Rough figures, taken from calculations and perturbed at random.

Going by approximate r2SCAN+rVV10 with HSE06 band edges, the conduction band offset Ec(TlI) − Ec(AlP) for TlI(001) [Cmcm] deposited on AlP(110) [F-43m] should be about -0.1 eV.
As for the RuO2(110) [P42/mnm]/Cu2CdGeTe4(001) [I-42m] contact (remark: this method failed a lab check: a barrier's change between two metals on one substrate), the electron Schottky barrier with approximate r2SCAN+rVV10 with HSE06 band edges comes out at about 0.47 eV.
With exchange and correlation described by approximate HSE06, the (+1/-1) level's depth below the conduction band minimum for the C_O–Sc_Hf pair in ordered Hf0.5Zr0.5O2 (Pc, #7, ordered alloy) is about 2.28 eV.
Property: hole Schottky barrier; system: the LuRh2(110) [Fd-3m]/La2Hf2O7(110) [Fd-3m] contact (remark: this method failed a lab check: a barrier's change between two metals on one substrate); approximate r2SCAN+rVV10 with HSE06 band edges value: about 3.63 eV.
The approximate HSE06+SOC conduction band offset Ec(ZnS0.5625Te0.4375) − Ec(Hg0.3125Mg0.6875S) for the HgxMg1−xS (x = 0.3125)/ZnS1−xTex (x = 0.4375) heterojunction (substrate: GaAs(001)) is 1.0 eV.
The short answer is that the approximate r2SCAN with HSE06 band edges electron Schottky barrier for Pd2As/GaN(0001) (remark: this method failed its lab check) is about 1.02 eV.
The predicted electron Schottky barrier shift ΔφBn for the carbon dopant replacing silicon at film site 1, next to 6 Ti and 2 Si atoms, in sample 11 of an amorphous Ti0.50Si0.50 contact to silicon, using approximate HSE06+SOC (Ansatz), is about 0.1 eV.
Modelling Ga substituting for Ge or Si at the Ge/Si(110) heterointerface (1.59×10¹⁴ atoms/cm²) with approximate r2SCAN, one finds that the impurity energy at the interface relative to the Ge interior is 0.05 eV.
Note on CaNb2O6(010) [Pbcn] deposited on SiO2(110) [I-42d]: conduction band offset Ec(CaNb2O6) − Ec(SiO2) with approximate r2SCAN+rVV10 with HSE06 band edges is -2.98 eV.
The predicted impurity energy at the interface relative to the Ge interior for C substituting for Ge or Si at the Ge/Si(110) heterointerface (0.8×10¹⁴ atoms/cm²), using approximate r2SCAN, is -0.3 eV.
